Formula  Symmetry  Method  Remark  Minimum lattice thermal conductivity [W/(m K)]
Au3Pt3Fe10C2  P4/mmm  ML-r²SCAN  probably metallic, and in good metals electrons carry most of the heat  0.91
YbAu2In  Fm-3m  ML-r²SCAN  probably metallic, and in good metals electrons carry most of the heat  0.401
Pb4SbS2O14H6  P-1  ML-r²SCAN  -  0.672
Pt2IrSc4  R-3m  ML-r²SCAN  probably metallic, and in good metals electrons carry most of the heat  0.744